Surrogate-model predictions

| crystal | symmetry | case | functional | migration barrier [eV] |
|---|---|---|---|---|
| ZrO2 | P21/c | Cr migration by the interstitial mechanism, monoclinic, charge +4 | ML-r²SCAN | 2.2 |
| hexagonal La$_2$O$_3$ | - | interstitial As diffusion, +1 charge state | ML-predicted HSE06 | 1.05 |
| bixbyite In$_2$O$_3$ | - | diffusion of In-site Ta via In vacancies, -2 charge state | surrogate r²SCAN | 2.86 |
| Si | Fd-3m | Nb migration by the interstitial mechanism, diamond-cubic, charge 0 | ML-predicted r²SCAN | 2.1 |
| cuprite Cu$_2$O | - | interstitial vanadium diffusion, +3 charge state | ML-estimated r²SCAN | 0.71 |
| wurtzite GaN | - | interstitial Mn diffusion, +1 charge state | surrogate r²SCAN | 1.58 |
| GaAs | F-43m | Cl migration by the vacancy mechanism, zinc-blende, on As's site, paired with a vacancy of As, charge -1 | ML-predicted r²SCAN | 2.8 |
| AlN | P63mc | Mn migration by the vacancy mechanism, wurtzite, on Al's site, paired with a vacancy of Al, charge +1 | ML-estimated r²SCAN | 3.03 |
| orthorhombic Si$_2$N$_2$O | - | interstitial Co diffusion, -1 charge state | surrogate HSE06 | 0.47 |
| monoclinic HfO$_2$ | - | interstitial Co diffusion, +3 charge state | ML-estimated r²SCAN | 3.69 |
| SiC | P63mc | Mn migration by the interstitial mechanism, 4H, charge +2 | estimated r²SCAN | 2.91 |
| ordered ferroelectric HfZrO$_4$ | - | interstitial Si diffusion, neutral | ML-predicted r²SCAN | 1.26 |
| ordered zinc-blende InGaAs$_2$ | - | interstitial F diffusion, +1 charge state | ML-estimated r²SCAN | 0.94 |
| orthorhombic NiSi | - | diffusion of Si-site Mg via Si vacancies | estimated r²SCAN | 1.84 |
| WC-type TaN | - | diffusion of N-site Si via N vacancies | ML-r²SCAN | 5.25 |
| ordered crystalline InGaZnO$_4$ | - | interstitial Ta diffusion, +3 charge state | surrogate r²SCAN | 1.52 |
| zinc-blende ZnS | - | interstitial Hf diffusion, +3 charge state | estimated r²SCAN | 1.54 |
| diamond-cubic Ge | - | interstitial Y diffusion, +1 charge state | ML-r²SCAN | 1.52 |
| rutile GeO$_2$ | - | interstitial As diffusion, -1 charge state | ML-r²SCAN | 1.11 |
| corundum Al$_2$O$_3$ | - | diffusion of Al-site Li via Al vacancies, -5 charge state | ML-r²SCAN | 2.2 |
| zinc-blende ZnSe | - | diffusion of Zn-site As via Zn vacancies, -1 charge state | ML-HSE06 | 1.93 |
| zinc-blende CdTe | - | interstitial Be diffusion, +2 charge state | estimated r²SCAN | 0.66 |
| rhombohedral YOF | - | diffusion of Y-site W via Y vacancies, -2 charge state | ML-r²SCAN | 3.39 |
| diamond-cubic C | - | diffusion of C-site La via C vacancies, +3 charge state | surrogate r²SCAN | 9.32 |
| rhombohedral LiTaO$_3$ | - | interstitial Ar diffusion, neutral | surrogate r²SCAN | 0.98 |
| anatase TiO$_2$ | - | interstitial Fe diffusion, +2 charge state | estimated r²SCAN | 0.82 |
| zinc-blende AlAs | - | interstitial Mo diffusion, neutral | surrogate HSE06 | 1.56 |
| Si3N4 | P63/m | Zr migration by the interstitial mechanism, β-phase, charge 0 | ML-predicted r²SCAN | 0.62 |